Rough figures, taken from calculations and perturbed at random.

For the work of adhesion W$_{adh}$ for rigid separation for monolayer PtS2 on TiTe2, the approximate r2SCAN+rVV10 value is about 0.1 J m⁻².
The work of adhesion W$_{adh}$ for rigid separation that approximate r2SCAN+rVV10 assigns to the Pt(111)/InSe monolayer contact is 0.63 J m⁻².
For a system consisting of the TiTe$_{2}$/SnSe$_{2}$ monolayer contact, the approximate r2SCAN+rVV10 work of adhesion W$_{adh}$ for rigid separation is about 1.0 J m⁻².
For a system consisting of Ru3Pt on amorphous HfO2 (remark: a learned potential made the glass), the approximate r²SCAN work of adhesion W$_{ad}$ for rigid separation is 2.00 J m⁻².
What does approximate r2SCAN+rVV10 give for the work of adhesion W$_{adh}$ for rigid separation of the PtTe$_{2}$/MoTe$_{2}$ monolayer contact? 0.51 J m⁻².
For reference, the approximate r²SCAN work of adhesion W$_{ad}$ for rigid separation for crystalline TaWN$_{2}$ on HfSiO$_{4}$ (remark: a learned potential made the glass) is 1.00 J m⁻².
Using approximate r²SCAN, we find that the work of adhesion W$_{ad}$ for rigid separation for In on HfSiO$_{4}$ (remark: a learned potential made the glass) is 0.17 J m⁻².
Question: For crystalline Zr on HfO$_{2}$, with 4.5 interfacial O atoms per nm² (remark: a learned potential made the glass), what is the work of adhesion W$_{ad}$ for rigid separation in approximate r²SCAN? Answer: about 3.91 J m⁻².
The approximate r2SCAN+rVV10 number for the work of adhesion W$_{adh}$ for rigid separation of the Co(0001)/PtTe$_{2}$ monolayer contact is 1.60 J m⁻².
Note that the approximate r2SCAN+rVV10 work of adhesion W$_{adh}$ for rigid separation for monolayer MoTe2 on VSe2 is 0.24 J m⁻².
As for Mo3Al on amorphous Al2O3 (remark: a learned potential made the glass), the work of adhesion W$_{ad}$ for rigid separation with approximate r²SCAN comes out at 1.41 J m⁻².
Based on approximate r2SCAN+rVV10, the work of adhesion W$_{adh}$ for rigid separation for the AuIn$_{2}$(111)/Sb$_{2}$Te$_{3}$ monolayer contact is estimated at 0.30 J m⁻².
Next is crystalline HfN on amorphous ZrO2 with 7 O/nm² between them (remark: a learned potential made the glass), where approximate r²SCAN puts the work of adhesion W$_{ad}$ for rigid separation at about 5.5 J m⁻².
If you need the work of adhesion W$_{adh}$ for rigid separation for the Y(0001)/MoSSe monolayer (Se side down) contact, approximate r2SCAN+rVV10 gives 1.57 J m⁻².
Using approximate r²SCAN, we find that the work of adhesion W$_{ad}$ for rigid separation for largely disordered W$_{3}$Ba on Al$_{2}$O$_{3}$, with 7 interfacial O atoms per nm² (remark: a learned potential made the glass) is about 1.8 J m⁻².
